Machine-learning estimates for materials that may not exist (not first-principles results):

[ML-DFT (r2SCAN)] Mn3Ra2Sb2O2 (I4/mmm, no. 139), (1 0 1) slab: E_vac − EF = 2.80 eV
[ML-r2SCAN with HSE06 band edges] Zr3GeO8 (I-42m), Nb on Zr's site (remark: further charges may be stable): E(+/0) - E_VBM = 3.68 eV
[ML-hybrid DFT (HSE06)] Al6BeMg2Te12 (C2, no. 5): estimated E_gap = 2.48 eV
[ML-r2SCAN with HSE06 band edges] AlN (0001) covered by V2B3 (remark: this method failed a lab check): n-SBH = 2.81 eV
[ML-DFT (r2SCAN)] amorphous Si57Ge24Ni19 oxide (remark: a learned potential made the glass): total dielectric constant (electronic + ionic) = 5.03
[ML-DFT (r2SCAN)] Bi2Ir3Pb4Au6 (C2): bulk modulus = 92 GPa
[ML-r2SCAN+rVV10] orthorhombic BiInO3 (010) on top of cubic SiGe (110) (remark: this method failed a lab check): interfacial work of separation = 2.40 J/m^2
[ML-DFT (r2SCAN)] LiCd2F5 (P31): bulk modulus = 82 GPa
[ML-hybrid DFT (HSE06)] amorphous (La2O3)0.439(Al2O3)0.187(SiO2)0.374 (remark: a learned potential made the glass): estimated bandgap energy with band tails included = 5.42 eV
[ML-r2SCAN+rVV10 with HSE06 band edges] Fm-3m CdO(100) on R-3m Bi2Se3(0001): valence-band edge of the film above that of the substrate = 0.16 eV
[an ML model of a learned potential] amorphous As27Sb15Ge27Se31: volumetric mass density = 4.90 g cm⁻³
[ML-hybrid DFT (HSE06)] C14H12O4S8 (P42/mnm): clamped-ion dielectric permittivity ε(∞) = 3.21
[ML-DFT (r2SCAN)] VNbGe4 (C2/m, no. 12): intrinsic resistivity at 300 K = 22.2 μΩ·cm
[ML-r2SCAN+rVV10] ordered BeTe0.5Se0.5 (P21, no. 4): formation enthalpy = -0.63 eV atom⁻¹
[ML-DFT (r2SCAN)] Cu4In2Cd3K4F24 (C2221, no. 20): shear modulus G = 24.8 GPa
[ML-r2SCAN+rVV10] TiKCsS3 (C2/m, no. 12): effective hole mass = 2.42 m₀